Output of a DFT surrogate for possibly hypothetical materials.

an ML model of a learned potential run on amorphous Ga–Ge–Si–Se–S (11 at.% Ga, 9 at.% Ge, 23 at.% Si, 4 at.% Se and 53 at.% S) finished: ρ_mass = 2.46 g/cc
ML-DFT (LDA) run on (101̄2)-oriented Na₅Ca₂LaN₂ surface (P3̄m1, trigonal) finished: surface energy γ = 0.37 J m-2
ML-DFT-r2SCAN run on DyTi₇Zn₂₆Pd₂₈ (I4/mmm, tetragonal) finished: heat of formation = -0.57 eV atom⁻¹
ML-DFT-r2SCAN run on Cu₁₈P₂₄Pd₂F (P1̄, triclinic) finished: B_0 = 110 GPa
ML-DFT-r2SCAN run on Zr₂AuN (Cmcm, orthorhombic) finished: predicted energy gap = 0.00 eV
ML-r²SCAN+U and HSE06 run on Zn8Fe3AsO14 (C2/m) finished: ε_s = 15.7
an ML model of a dielectric-dependent hybrid + SOC run on β-Ga₀.₅Al₁.₅O₃/β-AlGa₀.₇₅In₀.₂₅O₃ heterojunction, coherently strained to (001)-oriented β-Al₀.₅In₀.₂₅Ga₁.₂₅O₃ (remark: this method failed a lab check) finished: valence band lineup (first layer measured from the second layer) = -0.14 eV
ML-r²SCAN+rVV10 run on F-43m GaAs(100) on R-3m B6O(01-12) (remark: this method failed a lab check) finished: work of separation = 2.49 J m-2
ML-DFT-r2SCAN run on Zr₃Au/AlGaSb₂(110) metal-semiconductor junction finished: interface energy per unit area = 0.04 J m-2
ML-DFT-r2SCAN run on Zr₂Cu/GaN(0001̄) metal-semiconductor junction finished: interface energy per unit area = -1.11 J m-2
ML-DFT-r2SCAN run on Sc₂CrRh₉ (P4/mmm, tetragonal), point defect V(Sc)⁰, Sc-rich finished: formation enthalpy = 4.59 eV
ML-DFT-HSE06 run on BaAgScS₃ (P2₁/m, monoclinic) finished: high-frequency dielectric constant ε_∞ = 5.91
ML-DFT-r2SCAN run on amorphous P72C14H14 at 2.222 g/cm³ (remark: a learned potential made the glass) finished: DC dielectric constant = 14.6
ML-DFT-r2SCAN run on Y-doped Ta at 600 K finished: segregation free energy at grain boundaries (ΔF_seg) = -0.96 eV
ML-DFT-r2SCAN run on RbLiSeO3·2H2O (P1) finished: ε_s = 5.90
ML-DFT-r2SCAN run on Ti₂Pt₉Au (P4/mmm, tetragonal) finished: predicted energy gap = 0.00 eV
ML-r²SCAN+rVV10 run on CaIn₁₁Bi₉ (R3̄, rhombohedral) finished: modulus of elasticity in shear = 10.4 GPa
an ML model of a dielectric-dependent hybrid + SOC run on BiScO₃/Sr₀.₅Ba₀.₅ZrO₃ heterojunction, coherently strained to (001)-oriented Y₀.₅Bi₀.₅ScO₃ (remark: this method failed a lab check) finished: valence band lineup (first layer measured from the second layer) = 1.29 eV
ML-r²SCAN+rVV10 run on Os(0001) on top of Ti-terminated Ti₅Si₃(101̄1) (Mn5Si3 structure) (remark: this method failed a lab check) finished: work of separation = 4.77 J m-2
ML-r²SCAN+rVV10 run on rhombohedral Bi₂GeTe₄(0001)/trigonal SrMg₂N₂(0001) stack (remark: this method failed a lab check) finished: work of separation = 0.49 J m-2
ML-DFT-r2SCAN run on amorphous tantalum hafnium barium oxide (Hf/(Ta+Hf+Ba) = 0.16, Ba/(Ta+Hf+Ba) = 0.06) (remark: a learned potential made the glass) finished: DC dielectric constant = 18.3
ML-DFT-r2SCAN run on TiMn on amorphous SiO2 (remark: a learned potential made the glass) finished: work of adhesion W_ad for rigid separation = 2.58 J m-2
ML-DFT-r2SCAN run on (401̄)-oriented MgFe₄O₇ surface (C2/c, monoclinic), from the bulk band edges finished: valence band maximum below the vacuum level = 7.01 eV
ML-r²SCAN+U+rVV10 run on KMgMoF₆ (Imma, orthorhombic) finished: B_0 = 53 GPa
ML-DFT-r2SCAN run on HfCuAl (Amm2, orthorhombic) finished: predicted energy gap = 0.00 eV
ML-DFT-HSE06 run on Ho₂MgTiO₆ (P2₁/c, monoclinic) (remark: without LO-TO splitting) finished: highest Γ-point phonon frequency = 711 cm⁻¹
ML-DFT-r2SCAN run on BaHgSe2 (Pca21), at 300 K finished: isotopically pure lattice thermal conductivity = 0.55 W/m·K
ML-DFT-r2SCAN run on SrAcAlO₄ (I4mm, tetragonal) finished: m_e* = 0.55 m₀
ML-r²SCAN+rVV10 run on (001)-oriented La₂UHf₂ surface (P4/mbm, tetragonal) finished: work function = 2.86 eV
an ML model of a dielectric-dependent hybrid + SOC run on Bi₀.₅La₀.₅ScO₃/NaSb₀.₅Ta₀.₅O₃ heterojunction, coherently strained to (001)-oriented Sr₀.₅Pb₀.₅ZrO₃ (remark: this method failed a lab check) finished: conduction band lineup (second layer measured from the first layer) = -0.36 eV
ML-DFT-r2SCAN run on ZrVSi on AlSb(110) finished: interface energy per unit area = 0.75 J m-2
ML-r²SCAN+rVV10 run on Co2Si-type Ni₂Ge(101)/cubic CdF₂(111) stack (remark: this method failed a lab check) finished: work of separation = 0.80 J m-2